Machine-learning estimates, not calculations

{"formula": "Ce(111) on Sc2O3(110) (bixbyite structure)", "xc": "surrogate r2SCAN+rVV10", "remark": "this method failed a lab check: a work of adhesion's change between two substrates", "work of separation [J m⁻²]": 1.58}
{"formula": "Au (001) on top of GaN (11−20)", "xc": "surrogate r2SCAN+rVV10", "remark": "this method failed its lab check", "work of separation [J m⁻²]": 1.46}